Estimated by a model fitted to DFT

Within ML-estimated HSE06, the tungsten-manganese pair (W_Hf–Mn_i) in baddeleyite-type hafnium(IV) oxide is found to have a binding energy (positive if bound) for W_Hf^+2 + Mn_i^+2 → (W_Hf–Mn_i)^+4 of -0.61 eV.